Neural-network predictions:

β-AlInO3/β-Ga2O3 heterostructure, strained to β-Al0.5Ga1.5O3 (001); an ML model of a dielectric-dependent hybrid+SOC (remark: this method failed a lab check); electron barrier from the first layer into the second: -0.09 eV
Bi4TiMn3O12 (space group P-1); ML-r2SCAN+U; predicted band gap: 0.38 eV
SrGe4O9 (space group P321, No. 150), Sr_i defect; ML-HSE (remark: further charges may be stable); transition level above valence band (+1/0): 4.98 eV
glassy Sr0.16Si0.07P0.77; ML-r²SCAN (remark: a learned potential made the glass); density: 3.49 g/cm³
rubidium scandium titanium nitride (RbSc4Ti3N8) (space group P63/mmc, No. 194); ML-r²SCAN; shear modulus: 122 GPa
Hf3Zr6SiTc3P5 (space group I-4m2, No. 119); ML-r²SCAN; formation energy: -1.15 eV per atom
intermetallic Hf3In (space group Pm-3m, No. 221), In_i diffusion, path: the easiest; ML-r2SCAN on a learned potential's paths; migration barrier: 0.56 eV
AgIn2AsS2 (space group I-4m2, No. 119), As_i defect; ML-HSE (remark: further charges may be stable); transition level above valence band (+1/0): 0.72 eV
cadmium beryllium selenide (Cd3BeSe4) (space group P-43m, No. 215), Cu_Cd defect; an ML model of the study of a defect (r2SCAN+rVV10, against HSE06's band edges, with one trapped carrier's self-interaction removed) (remark: further charges may be stable); defect's formation energy in mid-gap, under the growth that favours it: 0.32 eV
tin arsenide (SnAs3) (space group R-3m, No. 166), (10-14) surface; ML-r2SCAN+rVV10; work function: 4.63 eV
AlGaAs (Al content 93.75%)/SiSn (Sn content 12.5%) heterostructure, strained to Ge (110); ML-HSE06+SOC (remark: this method failed a lab check); electron barrier from the first layer into the second: -0.35 eV
Zr6O2P (space group Pnnm), (101) surface; ML-r²SCAN; work function: 3.23 eV
Ag2Ti4O9 (space group C2/m), O vacancy; ML-DD-RSH-CAM (remark: further charges may be stable); transition level above valence band (0/-1): 3.15 eV
praseodymium zirconium gallium silicide (Pr7Zr3Ga8Si7) (space group P63/mmc, No. 194), (10-13) surface; ML-r²SCAN; surface energy: 1.30 J/m²
glassy Al0.67Ga0.33O1.5; ML-r2SCAN with HSE06's shift (remark: a learned potential made the glass; this method failed a lab check); predicted Tauc gap: 4.39 eV
Na2B3O2N2F (space group Cmc21, No. 36); ML-r²SCAN; bulk modulus: 123 GPa